These calculated values have been blurred a little, so none is exact

Calculations on the 0 state of Ge in interstitial configuration in YF3 (Pnma) (orthorhombic) with approximate r2SCAN yield a diffusion barrier (along [0 1 0]) of 0.26 eV. Calculations on interstitially diffusing Mn with charge +2 in GaP (zinc-blende, unpaired electrons: 5) with approximate HSE06 yield a rate-limiting migration barrier (in all three dimensions) of 1.05 eV.